Machine-learning estimates:

Within ML-r²SCAN, MnPd$_4$Au$_3$ [No. 139] is found to have a Pugh ratio (K/G) of 3.53.
Al$_2$Zn$_{14}$FeNi$_{14}$Ge$_8$ [No. 1] was studied in ML-r²SCAN, where its Pugh ratio (K/G) equals 2.67.
Within ML-r²SCAN, TmCr2Si3Bi3Pt10 [Cm] is found to have a Pugh ratio (K/G) of 2.93.
Sr$_2$VPO$_7$ [No. 2] was studied in ML-r²SCAN, where its Pugh ratio (K/G) equals 2.14.
GaRhS$_3$ [No. 148] was studied in ML-r²SCAN, where its Pugh ratio (K/G) equals 2.13.
Mg$_2$Os$_2$O$_7$ [No. 98] was studied in ML-r²SCAN, where its Pugh ratio (K/G) equals 2.16.
CaU(PN4)2 [Pnma] was studied in ML-r2SCAN+U, where its Pugh ratio (K/G) equals 1.91.
Within ML-r²SCAN, Sr$_2$Al$_8$In$_4$P$_7$ [No. 121] is found to have a Pugh ratio (K/G) of 1.95.
Zn$_{10}$InGa$_3$O$_{16}$ [No. 173] was studied in ML-r²SCAN, where its Pugh ratio (K/G) equals 3.12.
Os2MnSi [Fm-3m] was studied in ML-r²SCAN, where its Pugh ratio (K/G) equals 1.88.
Within ML-r2SCAN+U, Pb2MnCsO6 [P1] is found to have a Pugh ratio (K/G) of 2.36.
Zn$_2$(O$_2$)(HfO$_4$)$_2$ [No. 14] was studied in ML-r²SCAN, where its Pugh ratio (K/G) equals 2.42.
Ra$_2$Ir$_3$RhGe$_4$ [No. 115] was studied in ML-r²SCAN, where its Pugh ratio (K/G) equals 1.94.
Within ML-r²SCAN, Sr$_8$ZnN$_6$ [No. 15] is found to have a Pugh ratio (K/G) of 2.05.
Within ML-r²SCAN, YSc6Mg2 [C2/m] is found to have a Pugh ratio (K/G) of 1.79.
Within ML-r²SCAN, YIrFeC$_2$ [No. 119] is found to have a Pugh ratio (K/G) of 2.60.
Within ML-r²SCAN, SrCoZn3 [P42/mmc] is found to have a Pugh ratio (K/G) of 2.28.
Within ML-r²SCAN, Mo$_4$InB$_4$ [No. 71] is found to have a Pugh ratio (K/G) of 1.79.
Within ML-r²SCAN, Zr$_2$MoB$_2$ [No. 40] is found to have a Pugh ratio (K/G) of 1.52.
Fe$_4$AsP$_3$ [No. 6] was studied in ML-r²SCAN, where its Pugh ratio (K/G) equals 1.160.
Within ML-r²SCAN, Cu$_2$CaO$_4$ [No. 88] is found to have a Pugh ratio (K/G) of 2.18.
Within ML-r2SCAN+rVV10, CuAlIn2S5 [Cmc21] is found to have a Pugh ratio (K/G) of 2.26.
Zn$_7$Cd$_7$Ag$_7$Te$_3$Se$_{15}$ [No. 194] was studied in ML-r2SCAN+rVV10, where its Pugh ratio (K/G) equals 3.82.
CrCu$_{13}$GeO$_{11}$ [No. 9] was studied in ML-r2SCAN+U, where its Pugh ratio (K/G) equals 5.12.